Estimated by a model fitted to DFT

ZnS (F-43m), Al migration by the interstitial mechanism, zinc-blende, charge +1 | ML-estimated HSE06 | migration barrier: 1.03 eV
monoclinic hafnium oxide, C_i migration, charge state 0 | ML-estimated HSE06 | migration barrier: 2.13 eV
tetragonal zirconia, Ti_i migration, charge state +4 | surrogate r2SCAN | migration barrier: 2.43 eV
molybdenite (molybdenum disulfide) (P6_3/mmc), Se_S–Si_Mo pair | ML-estimated HSE06 | binding energy ((Se_S–Si_Mo) (q = 0) formed from Se_S (q = 0) + Si_Mo (q = 0), > 0 is attractive): -0.02 eV
cubic boron arsenide, Cl_As–Y_B pair | ML-HSE06 | binding energy ((Cl_As–Y_B) (q = 0) formed from Cl_As (q = 0) + Y_B (q = 0), > 0 is attractive): 1.16 eV
h-BN (P63/mmc), N on B's site next to interstitial F | ML-HSE06 | binding energy ((N_B–F_i) (q = -1) formed from N_B (q = 0) + F_i (q = -1), > 0 is attractive): 1.05 eV
β-gallium oxide, N_O–Si_O pair | surrogate HSE06 (remark: shallow levels aren't counted) | (3+/1+) CTL above the VBM: 2.49 eV
CdTe (F-43m), F migration by the interstitial mechanism, zinc-blende, charge +1 | ML-predicted r2SCAN | migration barrier: 0.72 eV
4H-silicon carbide, Be_C–Sn_Si pair | ML-estimated HSE06 | binding energy (Fermi energy at the conduction band edge, > 0 is attractive): 0.09 eV
bixbyite indium oxide, Ca_In–F_O pair | ML-estimated HSE06 (remark: shallow levels aren't counted) | (1+/0) CTL above the VBM: 0.33 eV
hafnon (hafnium silicate), As_Hf–Fe_i pair | ML-HSE06 | binding energy ((As_Hf–Fe_i) (q = +4) formed from As_Hf (q = +1) + Fe_i (q = +3), > 0 is attractive): -0.68 eV
zinc selenide, Be_Zn–F_i pair | ML-HSE06 (remark: shallow levels aren't counted) | (1+/0) CTL above the VBM: 0.21 eV
wurtzite beryllium oxide (P6_3mc), Nb_Be–Cr_i pair | surrogate HSE06 | binding energy ((Nb_Be–Cr_i) (q = +2) formed from Nb_Be (q = +1) + Cr_i (q = +1), > 0 is attractive): 0.16 eV
anatase titanium dioxide, diffusion of Ti-site Zn via Ti vacancies, charge state -6 | ML-estimated r2SCAN | migration barrier: 2.04 eV
aluminum arsenide, Ru_i migration, charge state +2 | surrogate r2SCAN | migration barrier: 1.49 eV
SiGe (F-43m), Cr migration by the interstitial mechanism, ordered zinc-blende, charge +2 | ML-HSE06 | migration barrier: 0.83 eV